Estimated by a model fitted to DFT

According to ML-estimated r2SCAN+rVV10, hexagonal TaB2 (10-12) on cubic ScAuSn (100) (remark: this method failed a lab check: work of separation) has a work of separation of 3.2 J/m².

At the ML-estimated r2SCAN+rVV10 level, tetragonal ZrSiS (001) on orthorhombic Cr3C2 (001) shows a work of separation of 2.2 J/m².

According to ML-estimated r2SCAN+rVV10, P63/mmc V2AlC(10-10) on Fm-3m Ag(100) has a work of separation of 1.6 J/m².

At the ML-estimated r2SCAN+rVV10 level, hexagonal Co (0001) on face-centered cubic Pd (100) shows a work of separation of 3.8 J/m².

At the ML-estimated r2SCAN+rVV10 level, tetragonal MoO2 (101) on orthorhombic BiNbO4 (010) (remark: this method failed a lab check: work of separation) shows a work of separation of 1.5 J/m².

At the ML-estimated r2SCAN+rVV10 level, cubic Co2MnSi (110) on cubic LaPb3 (110) shows a work of separation of 2.1 J/m².

According to ML-estimated r2SCAN+rVV10, cubic NiAl (110) on orthorhombic GdScO3 (100) (remark: this method failed a lab check: work of separation) has a work of separation of 1.5 J/m².

At the ML-estimated r2SCAN+rVV10 level, rhombohedral B (01-12) on polar orthorhombic ZrO2 (100) shows a work of separation of 2.9 J/m².

At the ML-estimated r2SCAN+rVV10 level, hexagonal PtSb (10-11) on cubic ZnSe (111)B (remark: this method failed a lab check: work of separation) shows a work of separation of 1.2 J/m².

At the ML-estimated r2SCAN+rVV10 level, rhombohedral LaAlO3 (10-14) on rhombohedral NdAlO3 (10-14) shows a work of separation of 3.7 J/m².

At the ML-estimated r2SCAN+rVV10 level, cubic Ni3Ge (111) on tetragonal Ta2Ni (110) shows a work of separation of 5.3 J/m².

At the ML-estimated r2SCAN+rVV10 level, cubic GaP (111)B on cubic GaAs (111)A shows a work of separation of 2.5 J/m².

According to ML-estimated r2SCAN+rVV10, tetragonal SnO (001) on orthorhombic Y3TaO7 (010) has a work of separation of 0.6 J/m².

According to ML-estimated r2SCAN+rVV10, hexagonal Sr (10-10) on orthorhombic K2SO4 (001) (remark: this method failed a lab check: work of separation) has a work of separation of 0.5 J/m².

At the ML-estimated r2SCAN+rVV10 level, P6/mmm AlB2(10-12) on F-43m CdS(100) (remark: this method failed a lab check: work of separation) shows a work of separation of 1.7 J/m².

According to ML-estimated r2SCAN+rVV10, cubic LaSn3 (100) on kesterite-type Cu2ZnSnS4 (100) (remark: this method failed a lab check: work of separation) has a work of separation of 1.5 J/m².

At the ML-estimated r2SCAN+rVV10 level, tetragonal Mo3B2 (201) on tetragonal CoSn2 (101) shows a work of separation of 3.3 J/m².

At the ML-estimated r2SCAN+rVV10 level, tetragonal SnO2 (110) on half-Heusler YNiSb (110) shows a work of separation of 1.8 J/m².

According to ML-estimated r2SCAN+rVV10, α-V3S (101) on hexagonal Hf2S (0001) has a work of separation of 3.8 J/m².

At the ML-estimated r2SCAN+rVV10 level, La (001)/KMgF3 (110) (remark: this method failed a lab check: a work of adhesion's change between two substrates) shows a work of separation of 0.7 J/m².

At the ML-estimated r2SCAN+rVV10 level, CsCl-type YAg (111) on hexagonal Ti2AlC (0001) shows a work of separation of 3 J/m².

According to ML-estimated r2SCAN+rVV10, tetragonal NbP (103) on orthorhombic BaB2Se6 (001) (remark: this method failed a lab check: work of separation) has a work of separation of 0.4 J/m².

At the ML-estimated r2SCAN+rVV10 level, hexagonal BaAg5 (0001) on rhombohedral NaBiO3 (0001) (remark: this method failed a lab check: work of separation) shows a work of separation of 2.2 J/m².

At the ML-estimated r2SCAN+rVV10 level, Pm-3m Pd3Sn(110) on Im-3m Nb(100) shows a work of separation of 4.2 J/m².

According to ML-estimated r2SCAN+rVV10, F-43m AlSb(100) on Fm-3m SrS(100) has a work of separation of 0.8 J/m².

According to ML-estimated r2SCAN+rVV10, R-3c Fe2O3(0001) on Fm-3m SrO(100) has a work of separation of 1.7 J/m².

According to ML-estimated r2SCAN+rVV10, cubic CoAl (110) on cubic SrTl (110) has a work of separation of 2.1 J/m².

At the ML-estimated r2SCAN+rVV10 level, cubic HfN (100) on cubic CoGa (110) shows a work of separation of 2.7 J/m².

According to ML-estimated r2SCAN+rVV10, orthorhombic ZrPtGe (001) on orthorhombic La4O4Se3 (100) (remark: this method failed a lab check: work of separation) has a work of separation of 1.6 J/m².

According to ML-estimated r2SCAN+rVV10, Al3Sc (111)/NiSi (210) (remark: this method has passed no lab check, and failed one on pairs that react) has a work of separation of 2.7 J/m².

According to ML-estimated r2SCAN+rVV10, orthorhombic LaRh (010) on cubic Rb2TeCl6 (110) (remark: this method failed a lab check: work of separation) has a work of separation of 1.8 J/m².

At the ML-estimated r2SCAN+rVV10 level, cubic NbC (100) on CsCl-type HoRh (100) shows a work of separation of 3.2 J/m².